Estimated by a model fitted to DFT

{"formula": "Ti2O3(01-12) (R-3c) deposited on Pd4Se(001) (P-421c)", "xc": "estimated r2SCAN+rVV10", "work of separation [J/m²]": 2.54}
{"formula": "ThN(111) (Fm-3m) deposited on Si(111) (Fd-3m)", "xc": "estimated r2SCAN+rVV10", "remark": "this method failed a lab check: work of separation", "work of separation [J/m²]": 3.16}
{"formula": "Pmmn RuB2(001) on Pbca ZnAs(100)", "xc": "estimated r2SCAN+rVV10", "remark": "this method failed a lab check: work of separation", "work of separation [J/m²]": 2.39}
{"formula": "Ag2F(01-11) (P-3m1) deposited on YPd3(100) (Pm-3m)", "xc": "estimated r2SCAN+rVV10", "work of separation [J/m²]": 2.64}
{"formula": "Pt(110) (Fm-3m) deposited on Ni3S2(10-11) (R32)", "xc": "estimated r2SCAN+rVV10", "work of separation [J/m²]": 2.99}
{"formula": "Ti3Al(0001) (P63/mmc) deposited on InVO4(010) (Cmcm)", "xc": "estimated r2SCAN+rVV10", "remark": "this method failed a lab check: work of separation", "work of separation [J/m²]": 3.56}
{"formula": "Nb3Te(110) (Pm-3n) deposited on CoPt(100) (P4/mmm)", "xc": "estimated r2SCAN+rVV10", "work of separation [J/m²]": 4.83}
{"formula": "P4/mmm TiAl(110) on P-3m1 CaZn2As2(10-11)", "xc": "estimated r2SCAN+rVV10", "remark": "this method failed a lab check: work of separation", "work of separation [J/m²]": 1.48}
{"formula": "CoSi(100) (P213) deposited on CsCuO(100) (Cmcm)", "xc": "estimated r2SCAN+rVV10", "remark": "this method failed a lab check: work of separation", "work of separation [J/m²]": 0.98}
{"formula": "KNbO3(100) (Amm2) deposited on SrHfO3(010) (Pnma)", "xc": "estimated r2SCAN+rVV10", "work of separation [J/m²]": 1.14}
{"formula": "Ca4P2O(001) (I4/mmm) deposited on CdTe(110) (F-43m)", "xc": "estimated r2SCAN+rVV10", "work of separation [J/m²]": 0.72}
{"formula": "Cu3Au(100) (Pm-3m) deposited on Hf2Si(211) (I4/mcm)", "xc": "estimated r2SCAN+rVV10", "work of separation [J/m²]": 3.72}
{"formula": "YbIn(100) (Pm-3m) deposited on BaSnF6(10-10) (R-3)", "xc": "estimated r2SCAN+rVV10", "remark": "this method failed a lab check: work of separation", "work of separation [J/m²]": 2.62}
{"formula": "Ta2AlC(0001) (P63/mmc) deposited on Gd3GaO6(110) (Cmc21)", "xc": "estimated r2SCAN+rVV10", "remark": "this method failed a lab check: work of separation", "work of separation [J/m²]": 2.02}
{"formula": "BaO(100) (Fm-3m) deposited on Na2S5(011) (Pnma)", "xc": "estimated r2SCAN+rVV10", "work of separation [J/m²]": 0.36}
{"formula": "MoP(10-10) (P-6m2) deposited on TiAl(001) (P4/mmm)", "xc": "estimated r2SCAN+rVV10", "work of separation [J/m²]": 4.98}